compound, symmetry, theory, result
AgZr2Nb, "P4/mmm, no. 123", ML-r2SCAN, formation energy with spin-orbit coupling -0.02 eV/atom
C15H13FN4O, P-1, ML-HSE06, predicted band gap with spin-orbit coupling 3.74 eV
Rh8Tc2Cr2Mg2PuO8, "P-3m1, no. 164", ML-r²SCAN+rVV10, cohesive energy with spin-orbit coupling 5.45 eV/atom
In4VIrY2, "Amm2, no. 38", ML-r2SCAN, mean interband ε2 from 800 to 2500 nm 28.0